Estimates, from a fitted model

Each compound, then its ML-estimated Debye characteristic temperature [K]
Sm2CoSe4 = 239
BaCd2S3 = 233
VAlCu2 = 364
Pb0.6Sn0.34Se0.66Te0.4 = 178
Ta0.9Ge0.1V2 = 329
SmYTiVZr = 222
La2Fe5In = 255
BaNi1.9Co0.1As2 = 240
CaFe4As12 = 403
Eu3Rh = 131
V0.67Ni0.33 = 438
YCoSi = 408
CePd2Sn = 197
LaBiSTeO = 195
PrGaPd = 205
V1.4Mn1.6 (P63/mmc) = 468